Estimated by a model fitted to DFT

trigonal Cs2PtC2(10-10) covered by monoclinic HgCdO2(11-1) by surrogate r²SCAN+rVV10 => work of separation per unit area 0.5 J/m²
Ca(111) on YAlO3(100) (orthorhombic perovskite type) by surrogate r²SCAN+rVV10 (remark: this method failed a lab check: a work of adhesion's change between two substrates) => interface separation energy 1.2 J/m²
F-43m CuCl(110) on Fm-3m CrN(100) by surrogate r²SCAN+rVV10 => work of separation per unit area 0.9 J/m²
tetragonal Sn(110) covered by hexagonal Os(10-11) by surrogate r²SCAN+rVV10 => work of separation per unit area 3.4 J/m²
R-3m Bi2GeTe4(0001) on R-3m Ca2PI(0001) by surrogate r²SCAN+rVV10 => work of separation per unit area 0.2 J/m²
tetragonal WSi2(001) covered by cubic HoS(100) by surrogate r²SCAN+rVV10 => work of separation per unit area 1.8 J/m²
Fm-3m Rb2PtCl6(111) on P63/mmc SrIn2P2(0001) by surrogate r²SCAN+rVV10 => work of separation per unit area 0.7 J/m²
Fm-3m CaS(100) on Ibam SiS2(010) by surrogate r²SCAN+rVV10 => work of separation per unit area 0.3 J/m²
Pm-3m RuAl(100) on P4132 Mo3Al2C(100) by surrogate r²SCAN+rVV10 => work of separation per unit area 6.6 J/m²
tetragonal NbTe4(110) covered by cubic Al(100) by surrogate r²SCAN+rVV10 => work of separation per unit area 0.7 J/m²
Pm-3m MgAu(110) on P63/mmc PtSn(10-10) by surrogate r²SCAN+rVV10 => work of separation per unit area 1.6 J/m²
tetragonal MoSi2(001) covered by orthorhombic Zr2Se(100) by surrogate r²SCAN+rVV10 => work of separation per unit area 1.9 J/m²